Na2BaO2 (space group P-3m1), (0001) surface
functional: ML-r2SCAN meta-GGA
E_vac − E_VBM: 2.78 eV

Tl2Ti5S11 (space group P21/m), (103) surface
functional: ML-r2SCAN+U
E_vac − E_VBM: 5.75 eV

Cr2Se2S (221) surface (space group C2/c)
functional: ML-r2SCAN+rVV10
E_vac − E_VBM: 5.54 eV

Mg2Sc2O5 (51-2) surface (space group Cm)
functional: ML-r2SCAN+rVV10
E_vac − E_VBM: 5.71 eV